Wherever a method is named below, the value is a machine-learned estimate of what it would give, not a calculation or measurement. Some random noise has been added.

In the case of one carbon atom in an interstitial position at the junction of In and Ge(111) (remark: an idealized interface), the segregation energy per dopant atom from ML-estimated DFT (r2SCAN) is -1.7 eV.
For phosphorus on a host lattice site where TiB2 (AlB2 type) meets Si(111) (remark: an idealized interface), the segregation energy (energy change on moving the dopant from inside the semiconductor to its most stable interface site) expected from ML-estimated DFT (r2SCAN) is -0.9 eV.
The ML-estimated DFT (r2SCAN) number for the interfacial segregation energy (energy at the preferred interface site, taking the semiconductor interior as zero) of one germanium atom in place of a host Si atom where YGa2 meets Si(001) (remark: an idealized interface) is -0.5 eV.
Applied to the carbon-on-Ge substitution sitting between the LaSi film and the Ge(110) surface (remark: an idealized interface), ML-estimated DFT (r2SCAN) gives the segregation energy per atom (most stable interface position minus a position inside the semiconductor) as -1.08 eV.
The ML-estimated DFT (r2SCAN) data give the interface segregation energy for substitutional germanium on the Si site located at the Si(001)/Ti2N (relaxed from COD 1100031) boundary (remark: an idealized interface) as -0.13 eV.
